Machine-learned estimates follow: all values approximate what the named method would give, and none is a calculation or measurement. Some random noise has been added.

What does estimated r2SCAN give for the interfacial work of separation of a layer of Pd(001) on a substrate of CdF2(111) (fluorite structure) with Cl at 8.8 atoms per nm² sandwiched between them (remark: not checked against measurements)? 0.16 J/m².
Our estimated r2SCAN+rVV10 estimate of the relaxed film-substrate work of separation for Ti2N(111) (anti-rutile structure) coated with Mg(0001), with 1.2e15 atoms/cm² of N at the boundary (remark: this method has passed no lab check, and failed one on pairs that react) is 1.49 J/m2.
The relaxed separation work for CaTiO3(100) (orthorhombic perovskite structure) coated with Rh(001), with a sheet density of 6.1e14 Cl atoms per cm² at the boundary (remark: not checked against measurements), according to estimated r2SCAN, is about 0.1 J/m2.
The estimated r2SCAN relaxed work of adhesion for the RuAl(110)/Sr-ended orthorhombic perovskite-type SrHfO3(101) boundary decorated with 7.5 atoms of S per square nanometre (remark: not checked against measurements) is 0.17 J/m².
With the estimated r2SCAN+rVV10 functional, the separation energy per unit area (after relaxation, impurity kept on the side that minimizes the energy) for Pt(001) on rutile-type RuO2(110) with 9.2 Mn atoms per square nanometre trapped beneath the film (remark: this method has passed no lab check, and failed one on pairs that react) works out to about 3.9 J/m².
Using estimated r2SCAN+rVV10, we find that the relaxed film-substrate work of separation for the Ti(0001)/rock salt-type ScN(001) stack with an amount of F equivalent to 0.40 ML between the layers (remark: this method failed its lab check) is 2.35 J/m².
With exchange and correlation described by estimated r2SCAN+rVV10, the relaxed film-substrate work of separation for Ru(0001) bonded to MgO(110) (rock salt structure) with an amount of N equivalent to 0.65 ML in between (remark: this method failed a lab check: a work of adhesion's change between two substrates) is 1.25 J/m².
The estimated r2SCAN result for the film-substrate work of separation (including relaxation, with the impurity remaining on the surface where it is more stable) of TiAl(101) bonded to Hf-ended orthorhombic perovskite-type SrHfO3(101) with N at 6.0 atoms per nm² in between (remark: not checked against measurements) is 1.5 J/m².
For Ru(0001) bonded to HfO2(-111) (baddeleyite structure) with 9.2 atoms/nm² of S in between (remark: this method failed a lab check: a work of adhesion's change between two substrates), estimated r2SCAN+rVV10 gives the relaxed adhesion energy (work per area to split the interface, minimized over which surface keeps the impurity) as about 0.72 J/m2.
Evaluating the relaxed separation energy per unit area for a layer of Cd(0001) on a substrate of B-ended aluminium diboride-type AlB2(0001) with 1.1e15 B atoms per square centimetre sandwiched between them (remark: not checked against measurements) with estimated r2SCAN gives about 0.5 J/m².
For reference, the estimated r2SCAN relaxed interfacial work of separation for a layer of Cu(001) on a substrate of VN(110) (rock salt structure) with H at an areal density of 14.1 nm^-2 sandwiched between them (remark: not checked against measurements) is about 1.2 J/m².
The entry for Ru(0001) on tungsten carbide-type TaN(10-10) with 1/2 ML of Al where the two meet (remark: this method has passed no lab check, and failed one on pairs that react) records the estimated r2SCAN+rVV10 relaxed interfacial work of separation as 3.1 J/m².
For reference, the estimated r2SCAN work of separation (relaxed separated slabs minus the joined interface, per unit area, with the impurity on its preferred side) for the Ni(111)/Si3N4(0001) (β-silicon nitride structure) interface after the addition of S at an areal density of 10.0 nm^-2 (remark: not checked against measurements) is 0.2 J/m2.
The entry for the Cd(0001)/V-ended SrVO3(001) (cubic perovskite structure) interface after the addition of 8.2 atoms/nm² of Mg (remark: this method has passed no lab check, and failed one on pairs that react) records the estimated r2SCAN+rVV10 relaxed film-substrate work of separation as about 1.4 J/m2.
Estimated r2SCAN relaxed work of adhesion for the Ta(110)/AlF3(11-20) (rhombohedral trifluoride structure) boundary decorated with 11.6 F atoms per square nanometre (remark: not checked against measurements): 0.5 J/m2.
